Rough figures, taken from calculations and perturbed at random.

In the case of C on O's site next to C on O's site in monoclinic ZrO2 (P21/c) (remark: C_O–C_O(+6) may not be converged; a level of C_O–C_O may be missing), the transition level ε(6+/4+) measured from the VBM from approximate HSE06 is about 2.2 eV.
Entry for an orthorhombic FeSe2(101)/trigonal Ge3N4(10-10) junction: approximate r2SCAN+rVV10 with HSE06 band edges CBO (FeSe2 relative to Ge3N4) = -1.6 eV.
The approximate r2SCAN result for the metastable transition level ε(+/0) measured from the VBM of the (Si_Ga + Te_As) complex in GaAs (gallium arsenide) is about 0.8 eV.
Property: free energy of solute segregation to grain boundaries; system: Tl in Rh at 500 K; approximate r2SCAN value: -0.74 eV.
Based on approximate r2SCAN+rVV10 with HSE06 band edges, the VBO (CaNb2O6 relative to Cu3VS4) for an orthorhombic CaNb2O6(010)/cubic Cu3VS4(110) junction is estimated at about -3.59 eV.
Approximate HSE06 predicts the 3D migration barrier for Br migration by the interstitial mechanism in SiC (F-43m, 3C, charge +1) (remark: r2SCAN's barrier changed by -0.31 eV from the smaller supercell to the larger, so it may not be converged in the cell's size; In r2SCAN a form with the displaced host atom further from the guest, or the host further rearranged, lies up to 0.4 eV below the lowest compact form) to be about 1.93 eV.
Applied to Br_i at the Ge/Si(110) heterointerface (impurity sheet density 1.59×10¹⁴ cm⁻²) (remark: another sort of site lies lower), approximate r2SCAN gives the solute segregation energy ΔE_seg referenced to a bulk-like site in Si as -0.33 eV.
For the ZrGa2–Ge(110) interface (remark: this method failed its lab check), approximate r2SCAN with HSE06 band edges gives the barrier height ΦBp as about 0.17 eV.
Evaluating the minimum energy found with respect to the nearest pair for charge +2 and defect–defect distance 4.34 Å for the (Si_Ga + Si_Ga) complex in β-gallium oxide with approximate r2SCAN gives -0.2 eV.
For migration of the Hf interstitial in orthorhombic yttrium fluoride (q=+2) (remark: At the highest saddle the closed shell isn't the lowest electronic state), the approximate r2SCAN upper-bound estimate of the three-dimensional migration energy barrier is about 1.7 eV.
Density functional theory with approximate HSE06 puts the migration energy along [0 1 0] for migration of the Hf interstitial in θ-alumina (q=+4) (remark: The lowest form distorts the whole of the smaller supercell, so paths through it had only the larger one's lighter search; In r2SCAN a form with the displaced host atom further from the guest, or the host further rearranged, lies up to 0.3 eV below the lowest compact form) at about 2.23 eV.
The approximate r2SCAN+rVV10 with HSE06 band edges prediction for the CBO (CaCl2 relative to Ag2BaS2) of an orthorhombic CaCl2(100)/trigonal Ag2BaS2(10-11) junction is about 1.53 eV.
